Machine-learning estimates, not calculations

Compound	Method	Remark	Work of separation [J/m²]
PrPt2(100)/NbAu2(11-20) stack	estimated r2SCAN+rVV10	-	3.4
cubic TaN(100)/CsPbCl3(100) stack	estimated r2SCAN+rVV10	this method failed a lab check: work of separation	0.8
LaZn(110)/Y2BiO2(101) stack	estimated r2SCAN+rVV10	-	1.8
Nb2AlC(0001)/TbAs(100) stack	estimated r2SCAN+rVV10	-	2.6
TiB(101)/CoPt(101) stack	estimated r2SCAN+rVV10	-	4.6
TiRu(100)/Ta3Al2C(100) stack	estimated r2SCAN+rVV10	-	5.4
VNi3(101)/Al(110) stack	estimated r2SCAN+rVV10	-	5.1
Rh(111)/CaTe(100) stack	estimated r2SCAN+rVV10	this method failed a lab check: work of separation	1.6
HfW2(100)/BaSrTi2O6(100) [perovskite (110)] stack	estimated r2SCAN+rVV10	this method failed a lab check: work of separation	2.4
I4/mmm In(101) on P63/mmc Mg(10-11)	estimated r2SCAN+rVV10	-	1.3
ZrMo2(110)/GaF3(01-12) stack	estimated r2SCAN+rVV10	this method failed a lab check: work of separation	2.1
TiSi2(010) (Fddd)/RbLaS2(0001) stack	estimated r2SCAN+rVV10	this method failed a lab check: work of separation	0.3
MgCu2(110)/Au(110) stack	estimated r2SCAN+rVV10	-	3.3
TaB2(10-11)/InNbO4(110) stack	estimated r2SCAN+rVV10	this method failed a lab check: work of separation	1.4
Mo(110)/MgBr2(0001) stack	estimated r2SCAN+rVV10	this method failed a lab check: work of separation	0.3
W(110) on NbSi2(0001) (C40 structure)	estimated r2SCAN+rVV10	this method has passed no lab check, and failed one on pairs that react	4.9